Calculated results with some random noise added

approximate HSE06 run on m-ZrO2, C on O's site finished: location of ε(+3/-2) above the valence band edge = 3.44 eV
approximate HSE06 run on hafnon, HfSiO4, nearest-neighbor pair of Si on the Hf site and F substituting for O finished: binding energy (positive if they attract) (F_O(+1) + Si_Hf(-2) → F_O–Si_Hf(-1)) = 1.63 eV
approximate HSE06 run on wurtzite GaN, As on the N sublattice directly beside C at a site normally held by Ga (remark: As_N–C_Ga(+1) can rearrange into a lower defect; As_N–C_Ga can rearrange into a lower defect) finished: +3/+1 level relative to the VBM = 0.37 eV
approximate HSE06 run on LaAlO3 in R-3c, In migration by the interstitial mechanism, rhombohedral, charge +1 (remark: r2SCAN's barrier changed by -0.31 eV from the smaller supercell to the larger, so it may not be converged in the cell's size) finished: migration barrier (within the (0 0 1) plane) = 0.88 eV
approximate HSE06 run on 4H-SiC, extra, interstitial oxygen atom finished: +1/0 ionization level above the VBM = 0.46 eV
approximate r2SCAN run on bulk 2H-WSe2, interstitial Ru in the 0 charge state, unpaired electrons: 2 finished: migration energy (within the (0 0 1) plane) = 0.61 eV
approximate HSE06 run on hexagonal BN, vacant B site beside a N atom occupying a B site finished: 0/-1 ionization level above the VBM = 3.06 eV
approximate HSE06 run on rutile TiO2 in P42/mnm, complex of an Al_Ti substitution and niobium replacing a titanium atom (remark: sensitive to the host's soft mode) finished: binding energy (Fermi level at mid-gap) = -0.04 eV
approximate HSE06 run on sphalerite (ZnS), Ag_Zn substitutional defect next to interstitial H finished: depth of the 0/-2 level below the CBM = 0.82 eV
approximate r2SCAN run on hexagonal La2O3, Fe_La–V_La complex in the -3 charge state, unpaired electrons: 5 finished: long-range migration barrier (within the (0 0 1) plane) = 1.27 eV
approximate HSE06 run on cuprite Cu2O, interstitial La atoms, q = +3 (remark: The lowest form's or the saddle's largest moves, in the smaller cell and then in HSE06, add up to over 0.8 Å, so HSE06's value is less sure) finished: kinetic barrier to long-range diffusion (in all three dimensions) = 0.36 eV
approximate HSE06 run on β-Ga2O3, first-neighbour pair formed by the Sn_Ga substitutional defect and a single C atom replacing O finished: binding energy in the neutral charge state = 1.35 eV
approximate HSE06 run on InGaZnO4 in P2/m, Si_Ga-V_O complex, an ordered alloy finished: binding energy (positive if they attract) (between neutral defects) = 0.35 eV
approximate HSE06 run on m-HfO2, In on Hf's site next to a vacancy of O finished: complex binding energy, In_Hf(-1) + v_O(0) → In_Hf–v_O(-1) = 1.99 eV
approximate r2SCAN run on InP in F-43m, K in interstitial configuration in charge state +1, zinc-blende finished: kinetic barrier to long-range diffusion (in all three dimensions) = 1.57 eV
approximate HSE06 run on zinc-blende GaP in F-43m, complex of the V_Ga defect and a single Cd atom replacing Ga at nearest-neighbour separation (remark: Cd_Ga–v_Ga can rearrange into a lower defect; v_Ga can rearrange into a lower defect) finished: binding energy of the pair in charge state -2 = 0.35 eV
approximate HSE06 run on zinc-blende AlAs, C substituting for As paired with a V_As vacancy finished: binding energy when E_F lies at the conduction band's bottom = 0.02 eV
approximate HSE06 run on zircon, ZrSiO4, extra H atom between lattice sites and F substituting for O on neighbouring sites finished: -1/-2 ionization level above the VBM = 6.31 eV
approximate HSE06 run on bulk 2H-MoS2, single O atom replacing S and substitutional N on the S site side by side finished: binding energy of the pair in charge state -1 = 0.08 eV
approximate DFT (r2SCAN) run on hexagonal WS2 in P63/mmc, hexagonal, diffusion of interstitial vanadium, bulk 2H, 2+ charge state, unpaired electrons: 3 (remark: r2SCAN's barrier changed by -0.15 eV from the smaller supercell to the larger, so it may not be converged in the cell's size) finished: migration barrier (within the (0 0 1) plane) = 1.72 eV
approximate HSE06 run on bixbyite Y2O3, Al_Y-Al_Y pair finished: binding energy of the +1 complex = 0.85 eV
approximate HSE06 run on α-Al2O3, complex of substitutional carbon on the aluminum sublattice and a chlorine atom occupying an oxygen site (remark: C_Al–Cl_O(-2) can rearrange into a lower defect; C_Al–Cl_O(-2) has rearranged away from the named sites; C_Al–Cl_O can rearrange into a lower defect) finished: transition level above valence band (0/-2) = 5.39 eV
approximate HSE06 run on silicon, interstitial N beside C on the Si site finished: binding energy of the +1 complex = 0.74 eV
approximate HSE06 run on MgO in Fm-3m, interstitial H next to interstitial H finished: binding energy (positive if they attract) (H_i(-1) + H_i(-1) → H_i–H_i(-2)) = -0.01 eV